compound; symmetry; case; method; remark; result
film of amorphous Si₀.₉Tm₀.₁O₁.₉₅ on 4H-SiC; -; -; ML-r2SCAN with hybrid band edges; "a learned potential made the glass; this method failed a lab check; 4f levels left out"; CBO (Si₀.₉Tm₀.₁O₁.₉₅ relative to 4H-SiC) 2.66 eV
monoclinic CaLaScTe₄; Cm, monoclinic; temperature: 300; ML-r2SCAN+rVV10; -; lattice contribution to the thermal conductivity at 300 K (directional average, single isotope per element, r2SCAN + BTE) 1.81 W/(m K)
body-centered tetragonal In(101)/cubic C(110) junction, fit 3; -; -; ML-r2SCAN+rVV10; this method failed a lab check; separation work 2.47 J m⁻²
mullite-type Bi₂Al₄O₉(010)/tetragonal Na₂HgO₂(001) heterojunction; -; -; ML-r2SCAN+rVV10 with HSE06 band edges; -; valence band offset E_v(Bi₂Al₄O₉) − E_v(Na₂HgO₂) -1.29 eV